Calculated results with some random noise added

{"formula": "Al2O3", "sg": "C2/m", "case": "Sb migration by the interstitial mechanism, θ-phase, charge -1", "xc": "approximate r2SCAN", "hopping barrier for long-range diffusion (along [0 1 0]) [eV]": 0.51}
{"formula": "HfO2", "sg": "Pca21", "case": "nearest-neighbor pair of a Sr_Hf substitution and La at a Hf site", "xc": "approximate HSE06", "remark": "the host may rearrange around La_Hf–Sr_Hf(0)", "energy released by the reaction La_Hf(0) + Sr_Hf(0) → La_Hf–Sr_Hf(0) [eV]": -0.11}
{"formula": "α-quartz SiO2", "case": "P substituting for Si beside Mg replacing a Si atom", "xc": "approximate HSE06", "remark": "the host may rearrange around Mg_Si–P_Si(-3); Mg_Si–P_Si(-3) may not be converged", "transition level above valence band (-1/-3) [eV]": 7.2}
{"formula": "4H-SiC", "sg": "P63mc", "case": "Al_Si-Al_Si pair", "xc": "approximate HSE06", "complex binding energy, Al_Si(0) + Al_Si(0) → Al_Si–Al_Si(0) [eV]": 0.14}